These calculated values have been blurred a little, so none is exact.

The value we adopt for the approximate r2SCAN+rVV10 W_sep of Y-terminated YB₂(11−21) (aluminium diboride structure) covered by RuAl(110) is 3.09 J/m^2.
Entry for Pmmn RuB2(100) on R-3m KErS2(0001) (remark: this method failed a lab check: work of separation): approximate r2SCAN+rVV10 W_sep = 0.50 J/m^2.
We report the approximate r2SCAN+rVV10 W_sep for PrCd(110) on Y₂O₃(110) (remark: this method failed a lab check: work of separation) as about 1.63 J/m^2.
[approximate r2SCAN+rVV10] The work of adhesion W_adh for rigid separation for the Al(111)/Bi₂Se₃ monolayer junction is 0.1 J/m^2.
We report the approximate r2SCAN+rVV10 with HSE06 band edges VBM of Ta₃N₅ relative to BaAu₂P₄ for Ta₃N₅(001) deposited on BaAu₂P₄(111) as -0.98 eV.
With the approximate HSE06 hybrid DFT functional, the metastable (-/2-) charge transition level below the CBM for N on O's site next to Si on La's site in hexagonal La2O3 (P-3m1) works out to 0.5 eV.
In the case of the Al_C–P_C center in diamond (C), the pairing energy for neutral pair from neutral constituents (energy cost of separating the pair) from approximate HSE06 hybrid DFT is 3.2 eV.
The solute–vacancy pair binding energy (negative = repulsive) that approximate r2SCAN meta-GGA assigns to diffusion of the Zr_Ag-Vac_Ag complex in fcc Ag (Fm-3m, no. 225) is about 0.02 eV.
Within approximate HSE06 hybrid DFT, the pairing energy for Hf_Zr (q = 0) + Vac_Zr (q = -4) -> (Hf_Zr-Vac_Zr) (q = -4) (energy cost of separating the pair) for Hf on Zr's site next to a vacancy of Zr in monoclinic ZrO2 (P21/c) (remark: Hf_Zr–v_Zr can rearrange into a lower defect; v_Zr can rearrange into a lower defect) comes to 0.3 eV.
Approximate HSE06 hybrid DFT predicts the pairing energy for Al_Si (q = -1) + Al_Si (q = -1) -> (Al_Si-Al_Si) (q = -2) (energy cost of separating the pair) for the Al_Si–Al_Si center in sinoite (Si₂N₂O) to be -0.87 eV.
The VBM of In₂Se₃-up relative to HfS₂ obtained with approximate r2SCAN+rVV10 with HSE06 band edges for HfS₂/In2Se3-up bilayer (remark: this method failed a lab check: barrier for holes) is about 0.0 eV.
For the segregation energy relative to bulk germanium of interstitial oxygen at the interface of germanium grown on (001)-oriented silicon (impurity sheet density 1.69×10¹⁴ cm⁻²) (remark: a nearly equal site gives another shift), approximate HSE06 hybrid DFT yields about -1.69 eV.
Applied to substitutional P on Si site 1 (2 Ge and 2 Si neighbors) in layer 3 of the a-Ti₀.₅₀(Si,Ge)0.50/Si₀.₅Ge₀.₅ interface (sample 12), approximate r2SCAN (Ansatz, on VASP's structure) gives the E_seg (bulk → site) as -0.64 eV.
Density functional theory with approximate r2SCAN meta-GGA puts the 3D migration energy Em (upper bound) for Mo migration by the interstitial mechanism in InGaAs2 (P-4m2, ordered zinc-blende, charge +2, unpaired electrons: 2) (remark: The search reached its limit of time before it had tried every likely hop, so a lower path is likelier than usual; If the spin changes on the way, to 4 unpaired electrons, the barrier in r2SCAN could be as low as 0.62 eV; If the spin changes on the way, to 4 unpaired electrons, the barrier in HSE06 could be as low as 0.62 eV) at about 1.15 eV.
